Rough figures, taken from calculations and perturbed at random.

In the approximate r2SCAN meta-GGA description of Ge on Y's site next to a vacancy of O in cubic Y2O3 (Ia-3), the (3−/2−) CTL above the VBM is about 4.54 eV.
The short answer is that the approximate r2SCAN meta-GGA impurity transfer energy from bulk GaAs to bulk Al<sub>0.5</sub>Ga<sub>0.5</sub>As for Be_Al or Be_Ga at the Al<sub>0.5</sub>Ga<sub>0.5</sub>As/GaAs(001) interface (1.56×10¹⁴ per cm²) is about 0.22 eV.
The entry for CaSnO3/La0.5Y0.5ScO3 on CaSnO3(001) records the approximate dielectric-dependent hybrid+SOC valence band lineup (CaSnO<sub>3</sub> measured from La<sub>0.5</sub>Y<sub>0.5</sub>ScO<sub>3</sub>) as about -1.22 eV.
The approximate HSE06 hybrid DFT number for the metastable (3+/4+) CTL below the CBM of the complex formed by C at the O position and Hf at the Ga position in monoclinic Ga<sub>2</sub>O<sub>3</sub> (remark: the host may rearrange around C_O–Hf_Ga(+3)) is 1.87 eV.
The value we adopt for the approximate HSE06 hybrid DFT E<sub>b</sub> (positive = bound) for Fermi level at the host's own trapped hole's level of Al on Zr's site next to interstitial H in monoclinic ZrO2 (P21/c) (remark: the host may rearrange around Al_Zr–H_i(+2); the host may rearrange around Al_Zr(+1)) is 0.34 eV.
Modelling the complex formed by Al at the Si position and Cl at the C position in 4H-SiC (P6<sub>3</sub>mc, #186) with approximate r2SCAN meta-GGA, one finds that the (−/0) CTL above the VBM is 2.25 eV.
The approximate PBE0 result for the (0/2+) CTL above the VBM of the complex formed by C at the O position and Hf at the In position in cubic In<sub>2</sub>O<sub>3</sub> (remark: C_O–Hf_In(+2) has rearranged away from the named sites) is about 2.87 eV.
With exchange and correlation described by approximate r2SCAN meta-GGA, the ΔE<sub>seg</sub> (GaN bulk → interface) for B_Al or B_Ga at the Al<sub>0.25</sub>Ga<sub>0.75</sub>N/GaN(0001) interface (2.85×10¹⁴ per cm²) is -0.02 eV.
Within the approximate r2SCAN meta-GGA approximation, the segregation energy per point defect for the second structure of the Σ = 11 (332) CSL boundary in rhodium co-doped with C (interstitial position 1 and the compressed lattice site), H (interstitial position 2) and S (the expanded lattice site) takes the value -0.21 eV.
Within approximate r2SCAN meta-GGA, the E<sub>b</sub> (positive = bound) for (Al<sub>Ga</sub>-C<sub>O</sub>)<sup>••</sup> from Al<sub>Ga</sub><sup>×</sup> + C<sub>O</sub><sup>••</sup> for the complex formed by Al at the Ga position and C at the O position in monoclinic Ga<sub>2</sub>O<sub>3</sub> (remark: Al_Ga–C_O(+2) has rearranged away from the named sites; the host may rearrange around Al_Ga–C_O(+2); the host may rearrange around C_O(+2)) comes to 0.12 eV.
For the p-type barrier height of the MgRh/GaN(0001) interface (remark: this method failed its lab check), approximate r²SCAN with HSE06 band edges yields about 2.20 eV.
Within approximate r²SCAN with hybrid band edges, the conduction band offset (CBO, Nb<sub>0.9</sub>Y<sub>0.1</sub>O<sub>2.4</sub> relative to InAs) for amorphous Nb0.9Y0.1O2.4 on InAs (remark: a learned potential made the glass; this method failed its lab check) comes to 2.25 eV.
In the approximate r²SCAN+rVV10 with HSE06 band edges description of P-31m Li2ZrF6(10-10) on C2/m HgCdO2(11-1), the conduction band lineup (Li<sub>2</sub>ZrF<sub>6</sub> measured from HgCdO<sub>2</sub>) is about 3.24 eV.
